Estimates for ideal, clean interfaces

ML-predicted r2SCAN+rVV10 gives cubic TlBr(100) with a hexagonal TaS₂(0001) overlayer (remark: this method failed a lab check: work of separation) a work of separation of 0.3 J/m². ML-predicted r2SCAN+rVV10 predicts that Fm-3m K2SnCl6(100) on R-3m BaSiF6(10-10) has a work of separation of 0.5 J/m². ML-predicted r2SCAN+rVV10 predicts that the TiO₂(101) (rutile type)–Os(0001) interface (remark: this method failed a lab check: a work of adhesion's change between two substrates) has a work of separation of 1.6 J/m². ML-predicted r2SCAN+rVV10 predicts that hexagonal Pt₂B(0001) with a hexagonal Ti₂AlC(0001) overlayer has a work of separation of 6.1 J/m². ML-predicted r2SCAN+rVV10 gives orthorhombic Mg₂SiO₄(010) with a cubic Pt(110) overlayer (remark: this method failed a lab check: work of separation) a work of separation of 1.5 J/m². ML-predicted r2SCAN+rVV10 gives trigonal BaZnO₂(0001) with a cubic CuI(110) overlayer a work of separation of 0.5 J/m². ML-predicted r2SCAN+rVV10 predicts that Pm-3m FeRh(100) on Pnma Ir2Si(010) has a work of separation of 4.5 J/m².